Estimates, from a fitted model

For each compound: ML-estimated Vickers hardness [GPa]; ML-estimated formation enthalpy [eV/atom]; ML-estimated volume per atom [Å³]
VNi = 3.82 -0.13 12.13
BaGa2SnS6 = 3.78 -1.16 24.4
Hf3GaN = 9.4 -1.09 16.40
NaAs (Cmcm, orthorhombic) = 1.69 -0.40 24.4
IrAu = 1.89 0.24 15.31
Ag4Ti = 1.69 0.00 16.86
RuO = 10.3 -0.73 10.70
ScTaO4 = 8.4 -3.52 11.54